Approximate values from a learned model

We ran ML-HSE06+SOC on In0.25Al0.75As/In0.5625Al0.4375P on GaAs(001) (remark: this method failed a lab check) and found that its electron barrier from the first layer into the second is 0.0 eV.

When the Zn₀.₉₃₇₅Mg₀.₀₆₂₅S₀.₁₂₅Se₀.₈₇₅/InAs heterojunction on a (110) CdS₀.₆₂₅Te₀.₃₇₅ substrate is calculated with ML-HSE06+SOC (remark: this method failed a lab check), the electron barrier from the first layer into the second is -0.5 eV.

We ran ML-HSE06+SOC on the MgSe/Ga₀.₃₇₅In₀.₆₂₅As heterojunction on a (001) ZnSe substrate (remark: this method failed a lab check) and found that its electron barrier from the first layer into the second is -0.9 eV.

When the InAs/In₀.₁₈₇₅Al₀.₈₁₂₅As₀.₁₂₅Sb₀.₈₇₅ heterojunction on a (110) InP substrate is calculated with ML-HSE06+SOC (remark: this method failed a lab check), the electron barrier from the first layer into the second is 0.8 eV.

We ran ML-HSE06+SOC on In0.75Ga0.25As0.8125P0.1875/In0.375Ga0.625Sb on GaSb(001) (remark: this method failed a lab check) and found that its electron barrier from the first layer into the second is 0.7 eV.

We ran ML-HSE06+SOC on the GaSb₀.₃₇₅As₀.₆₂₅/In₀.₁₂₅Al₀.₄₃₇₅Ga₀.₄₃₇₅As heterojunction on a (001) GaAs₀.₅Sb₀.₅ substrate (remark: this method failed a lab check) and found that its electron barrier from the first layer into the second is 0.2 eV.

When the InP/ZnTe heterojunction on a (110) MgS₀.₅Se₀.₅ substrate is calculated with ML-HSE06+SOC (remark: this method failed a lab check), the electron barrier from the first layer into the second is 1.0 eV.

We ran ML-HSE06+SOC on the In₀.₁₂₅Ga₀.₈₇₅As₀.₉₃₇₅P₀.₀₆₂₅/AlP₀.₅₆₂₅As₀.₄₃₇₅ heterojunction on a (001) InP substrate (remark: this method failed a lab check) and found that its electron barrier from the first layer into the second is 0.2 eV.

We ran ML-HSE06+SOC on In0.3125Ga0.6875As0.25Sb0.75/In0.125Al0.75Ga0.125Sb on InAs(001) (remark: this method failed a lab check) and found that its electron barrier from the first layer into the second is 0.8 eV.

When the In₀.₈₁₂₅Al₀.₁₈₇₅As₀.₃₇₅P₀.₆₂₅/MgSe₀.₈₇₅S₀.₁₂₅ heterojunction on a (001) InP substrate is calculated with ML-HSE06+SOC (remark: this method failed a lab check), the electron barrier from the first layer into the second is 0.7 eV.

When the AlSb₀.₄₃₇₅As₀.₅₆₂₅/InSb₀.₅P₀.₅ heterojunction on a (001) GaSb substrate is calculated with ML-HSE06+SOC (remark: this method failed a lab check), the electron barrier from the first layer into the second is -0.5 eV.

We ran ML-HSE06+SOC on the Zn₀.₇₅Mg₀.₂₅O/Ga₀.₁₂₅Al₀.₈₇₅N heterojunction on a (0001) GaN substrate (remark: this method failed a lab check) and found that its electron barrier from the first layer into the second is 1.2 eV.

We ran ML-HSE06+SOC on Mg0.375Zn0.625O/In0.375Al0.625N on GaN(0001) (remark: this method failed a lab check) and found that its electron barrier from the first layer into the second is -0.6 eV.

We ran ML-HSE06+SOC on the Si/Ge₀.₂₈₁₂₅Si₀.₇₁₈₇₅ heterojunction on a (001) Si₀.₂₁₈₇₅Ge₀.₇₈₁₂₅ substrate (remark: this method failed a lab check) and found that its electron barrier from the first layer into the second is 0.2 eV.

We ran ML-HSE06+SOC on the Ge/In₀.₀₆₂₅Al₀.₀₆₂₅Ga₀.₈₇₅As heterojunction on a (001) GaAs substrate (remark: this method failed a lab check) and found that its electron barrier from the first layer into the second is 0.0 eV.

We ran ML-HSE06+SOC on In0.9375Al0.0625As0.625P0.375/Ge0.875Sn0.125 on GaAs(110) (remark: this method failed a lab check) and found that its electron barrier from the first layer into the second is 0.1 eV.

When Al0.1875Ga0.8125N/In0.0625Ga0.9375N on Al0.625Ga0.375N(0001) is calculated with ML-HSE06+SOC (remark: this method failed a lab check), the electron barrier from the first layer into the second is -0.4 eV.

When the CdSe₀.₅S₀.₅/GaSb heterojunction on a (110) InP substrate is calculated with ML-HSE06+SOC (remark: this method failed a lab check), the electron barrier from the first layer into the second is 0.7 eV.

We ran ML-HSE06+SOC on the Al₀.₅Ga₀.₅As₀.₇₅Sb₀.₂₅/Al₀.₆₈₇₅In₀.₃₁₂₅As heterojunction on a (001) InP substrate (remark: this method failed a lab check) and found that its electron barrier from the first layer into the second is 0.0 eV.

When the Hg₀.₅Cd₀.₅S₀.₆₂₅Se₀.₃₇₅/Hg₀.₀₆₂₅Cd₀.₉₃₇₅S₀.₂₅Se₀.₇₅ heterojunction on a (110) GaAs substrate is calculated with ML-HSE06+SOC (remark: this method failed a lab check), the electron barrier from the first layer into the second is 0.5 eV.

We ran ML-HSE06+SOC on the GaP₀.₅₆₂₅As₀.₄₃₇₅/In₀.₅₆₂₅Al₀.₁₈₇₅Ga₀.₂₅As₀.₈₁₂₅P₀.₁₈₇₅ heterojunction on a (110) Zn₀.₃₁₂₅Cd₀.₆₈₇₅Se substrate (remark: this method failed a lab check) and found that its electron barrier from the first layer into the second is 0.0 eV.

We ran ML-HSE06+SOC on the Mg₀.₈₁₂₅Cd₀.₁₈₇₅S/In₀.₃₇₅Al₀.₅Ga₀.₁₂₅As heterojunction on a (001) GaAs substrate (remark: this method failed a lab check) and found that its electron barrier from the first layer into the second is -0.1 eV.

We ran ML-HSE06+SOC on ZnSe/In0.75Al0.25P on In0.375Al0.625As(001) (remark: this method failed a lab check) and found that its electron barrier from the first layer into the second is 0.1 eV.

We ran ML-HSE06+SOC on MgSe/Zn0.25Mg0.75Se0.0625Te0.9375 on CdTe(110) (remark: this method failed a lab check) and found that its electron barrier from the first layer into the second is 0.6 eV.

When the Al₀.₈₁₂₅In₀.₁₈₇₅As/Hg₀.₁₂₅Cd₀.₇₅Mg₀.₁₂₅S heterojunction on a (001) InP substrate is calculated with ML-HSE06+SOC (remark: this method failed a lab check), the electron barrier from the first layer into the second is -0.9 eV.

When the In₀.₃₁₂₅Ga₀.₆₈₇₅As₀.₇₅Sb₀.₂₅/In₀.₅Al₀.₃₁₂₅Ga₀.₁₈₇₅As heterojunction on a (001) In₀.₇₅Al₀.₂₅As substrate is calculated with ML-HSE06+SOC (remark: this method failed a lab check), the electron barrier from the first layer into the second is 0.2 eV.

We ran ML-HSE06+SOC on In0.4375Al0.5625P0.1875Sb0.8125/GaAs0.0625Sb0.9375 on AlP0.75Sb0.25(110) (remark: this method failed a lab check) and found that its electron barrier from the first layer into the second is 0.2 eV.

When the InAs/CdSe heterojunction on a (001) GaSb substrate is calculated with ML-HSE06+SOC (remark: this method failed a lab check), the electron barrier from the first layer into the second is 0.3 eV.

We ran ML-HSE06+SOC on the In₀.₇₅Ga₀.₂₅As₀.₁₈₇₅P₀.₈₁₂₅/In₀.₄₃₇₅Al₀.₄₃₇₅Ga₀.₁₂₅As heterojunction on a (001) InP substrate (remark: this method failed a lab check) and found that its electron barrier from the first layer into the second is 0.2 eV.

When the Ga₀.₃₇₅Al₀.₆₂₅N/Zn₀.₆₈₇₅Mg₀.₃₁₂₅O heterojunction on a (0001) GaN substrate is calculated with ML-HSE06+SOC (remark: this method failed a lab check), the electron barrier from the first layer into the second is -0.7 eV.

We ran ML-HSE06+SOC on the In₀.₁₂₅Ga₀.₈₇₅As₀.₁₂₅Sb₀.₈₇₅/ZnTe₀.₁₂₅Se₀.₈₇₅ heterojunction on a (001) GaSb substrate (remark: this method failed a lab check) and found that its electron barrier from the first layer into the second is 0.0 eV.

We ran ML-HSE06+SOC on the ZnTe/CdS heterojunction on a (001) GaAs substrate (remark: this method failed a lab check) and found that its electron barrier from the first layer into the second is -1.3 eV.